Approximate values: calculated results with some random noise added.

According to approximate r2SCAN, the lowest energy found at a separation of 3.88 Å relative to the nearest-neighbor pair (charge state -4) for C on O's site next to C on O's site in monoclinic ZrO2 (P21/c) (remark: a level of C_O–C_O may be missing) equals -0.18 eV.
Modelling a complex of a substitutional phosphorus impurity and a substitutional phosphorus impurity in diamond-cubic Ge with approximate r2SCAN, one finds that the lowest energy found at a separation of 4.01 Å relative to the nearest-neighbor pair (charge state +2) is -0.17 eV.
Result for In on Zn's site next to a vacancy of O in wurtzite ZnO (P63mc), approximate r2SCAN level, lowest energy found at a separation of 4.57 Å relative to the nearest-neighbor pair (charge state +3): about -0.29 eV.
If approximate r2SCAN is used for a complex of phosphorus incorporated on the silicon sublattice and fluorine incorporated on the oxygen sublattice in sinoite (Si2N2O), the resulting lowest energy found at a separation of 4.0 Å relative to the nearest-neighbor pair (charge state +2) is about -0.56 eV.
The approximate r2SCAN result for the lowest energy found at a separation of 4.78 Å relative to the nearest-neighbor pair (charge state +1) of a complex of fluorine incorporated on the oxygen sublattice and aluminum incorporated on the gallium sublattice in monoclinic InGaZnO4 (P2/m, No. 10, an ordered alloy) is about 0.20 eV.
Approximate r2SCAN puts the lowest energy found at a separation of 3.56 Å relative to the nearest-neighbor pair (charge state +2) for a complex of germanium incorporated on the aluminum sublattice and fluorine incorporated on the oxygen sublattice in sapphire (Al2O3) at about -0.4 eV.
For Si on Al's site next to a vacancy of O in α-Al2O3 (R-3c) (remark: Si_Al–v_O can rearrange into a lower defect), the lowest energy found at a separation of 3.86 Å relative to the nearest-neighbor pair (charge state +3) expected from approximate r2SCAN is 0.09 eV.
